Surrogate-model predictions for possibly hypothetical materials (not first-principles results).

1. tetragonal HgCdTe<sub>2</sub> (001) [zincblende (100)]/chalcopyrite CuInTe<sub>2</sub> (001) heterostructure: ML-r²SCAN+rVV10 with HSE06 band edges valence offset (film less substrate) 0.0 eV
2. amorphous Mo75Ge21Ta4 oxide: ML-r²SCAN with HSE06's shift (remark: a learned potential made the glass; this method failed a lab check) estimated Tauc gap 4.0 eV
3. L-Mg<sub>2</sub>NF (001)/monoclinic Ag<sub>2</sub>SiS<sub>3</sub> (001) heterostructure: ML-r²SCAN+rVV10 with HSE06 band edges valence offset (film less substrate) 0.5 eV
4. Cs<sub>2</sub>Mg<sub>3</sub>SnP<sub>4</sub> (1 0 0) surface (Cm): ML-r²SCAN+rVV10 ionization energy 2.3 eV